Estimates, from a fitted model

compound | ML-estimated heat of formation [eV/atom]
Pb0.95Cd0.05I2, -0.60
BeO4Se, -1.5
Zn22Zr3, -0.26
indium oxide chloride (P4/nmm), -1.7
Gd2Sn, -0.76
calcium metaplumbate, -2.0
V8Ge5S22, -0.8
I4/mcm RbS3, -0.63
Cd0.6Mn5.4N5.4, -0.36
Pnma Tb2BeO4, -3.6
SrAl2S4, -1.7
C2O3, -1.0
C2/m Hf6Si5, -0.9
CuSeO4, -0.8
CsSn0.3Ge0.7Br3, -1.3
YV5O14, -2.6
Gd5Al3, -0.42
Sr3Bi, -0.67
As2Au3, 0.04
scandium dioxide, -3.3
BaLaAsO, -2.4
TiPb2, -0.13
hafnium(III) chloride (P6_3/mcm), -2.0
SbF2, -2.0
NiSeI6O7, -0.53
NaCd, -0.09
trimagnesium diarsenate (P2_1/c), -2.4
CsGaO2, -2.1
Ba3BF9, -3.9
AlCO3, -2.4
Gd3Pt4, -1.1
TiPCo2, -0.8